compound, space group, functional, CB spin-splitting coefficient α [eV Å]
Na5AuSb2, R-3m, ML-r2SCAN+SOC, 0.0000
Li5TaO5, C2/c, ML-r2SCAN+SOC, 0.0000
Y2SiO4(CO3), #2, ML-r2SCAN+SOC, 0.0000
CaTh(AsO4)2, I-4, ML-r2SCAN+SOC, 0.0727
LiV3O8, #11, ML-r2SCAN+SOC, 0.0000
LaGa2AlS6, #65, ML-r2SCAN+SOC, 0.0000
Sn3Ru21N16O24, #63, ML-r2SCAN+SOC, 0.0000
Sn15H16N2O3, #2, ML-r2SCAN+SOC, 0.0000
CaLa3Si6TeAs10N, #164, ML-r2SCAN+SOC, 0.0000
IrC2F, #12, ML-r2SCAN+SOC, 0.0000
YGeTe3, #162, ML-r2SCAN+SOC, 0.0000
BaNa2Sr3Ag6O8, #9, ML-r2SCAN+SOC, 0.0733
Hf2SnSbBrF17, #15, ML-r2SCAN+SOC, 0.0000
Sr2BeWO6, #87, ML-r2SCAN+SOC, 0.0000
Na2Ca2Te2As2At2Pd3, #5, ML-r2SCAN+SOC, 0.3072
Sr14Ca7BiP33, #1, ML-r2SCAN+SOC, 0.0977
NaRbMoSe4, #11, ML-r2SCAN+SOC, 0.0000
Hf(Se2S5)(SeS4), #44, ML-r2SCAN+SOC, 0.1289
Ra5H8O3Mo, #2, ML-r2SCAN+SOC, 0.0000
K3AlSe3, #14, ML-r2SCAN+SOC, 0.0000
K3RbTi2AsO4F9, #14, ML-r2SCAN+SOC, 0.0000
KNaHg2Cl6, R-3, ML-r2SCAN+SOC, 0.0000
CsRb2SiF7, #127, ML-r2SCAN+SOC, 0.0000
C9H4N2O4Pb, P21/c, ML-r2SCAN+SOC, 0.0000
Ti3O3N2, #63, ML-r2SCAN+SOC, 0.0000
CaScCuSeS2, #146, ML-r2SCAN+SOC, 0.0635
Li2ZrGe2O7, #11, ML-r2SCAN+SOC, 0.0000
BBiO3, #62, ML-r2SCAN+SOC, 0.0000
Ba8P4OF2, #139, ML-r2SCAN+SOC, 0.0000
Ca3MgPoTe6Pb3, #160, ML-r2SCAN+SOC, 1.1568
KCsSb3, Fmmm, ML-r2SCAN+SOC, 0.0000
Rb2Tl4O7, #162, ML-r2SCAN+SOC, 0.0000